ML-r2SCAN gives V$_{3}$(O$_{2}$)F$_{13}$(10$\bar{1}$) surface (P$\bar{1}$) a surface energy of 0.07 J/m².

ML-r2SCAN predicts that Ti$_{5}$Si$_{3}$ deposited on α-Ga$_{2}$O$_{3}$(0001) has an interface energy of -2.90 J/m².

ML-r2SCAN gives MnV$_{8}$Mg$_{2}$ (C2/m) a predicted band gap of 0.00 eV.

ML-r2SCAN+rVV10 predicts that amorphous Zr$_{31.2}$La$_{4.7}$O$_{53.9}$N$_{10.3}$ (remark: a learned potential made the glass) has a density of 5.63 g/cm³.